crystal; method; remark; separation work [J m-2]
Pmc21 AlInN2(100) [wurtzite (11-20)] on P4/nmm LaCuOSe(101); ML-r²SCAN+rVV10; this method failed a lab check; 1.42